A fitted model's guesses for known or invented materials (not simulated directly):

ML-r2SCAN gives the crystalline Sc/amorphous SiO2 interface (remark: a learned potential made the glass) an unrelaxed work of adhesion of 4.13 J/m2.
ML-r2SCAN gives monoclinic Sm3Eu2O5F5 (No. 15) an E_form of -3.88 eV atom⁻¹.
ML-HSE06 gives hexagonal Ge2Si (No. 187) an estimated bandgap energy of 0.88 eV.
ML-DD-RSH-CAM gives Mg_Al in orthorhombic AlVO4 (aluminium orthovanadate) (No. 63) (remark: further charges may be stable) a (+/0) level relative to the valence band maximum of 1.07 eV.
ML-r²SCAN+U and HSE06 predicts that MnGe(P2O7)2 (P1) has an optical permittivity ε_opt of 3.08.
ML-r2SCAN predicts that a (10-14)-oriented surface of rhombohedral Co2(SO4)3 (dicobalt trisulfate) (No. 167) has an IP of 8.06 eV.
ML-r2SCAN predicts that a PtCoO2 contact to InAlP2(001) has a specific interfacial energy of -2.99 J/m2.
ML-r2SCAN gives orthorhombic Ba2Y5Sn3(0 1 0) (No. 72) a ΔE_H* (r2SCAN) of -0.95 eV.
ML-r2SCAN gives largely disordered Ni3Zr on amorphous Al2O3 with 7 O/nm² between them (remark: a learned potential made the glass; this method failed a lab check) an effective gate work function φ_m,eff of 4.35 eV.
ML-HSE06 gives tetragonal Cd2ZnTe2Se(0 0 1) (No. 136) (from the bulk band edges) an IP of 5.67 eV.
ML-r²SCAN+rVV10 predicts that bilayer TiSe (remark: this method failed a lab check) has an ideal work of separation of 0.436 J/m2.
ML-r2SCAN gives the (100) surface of Co5Ru3 (Cmmm) an electron work function of 4.59 eV.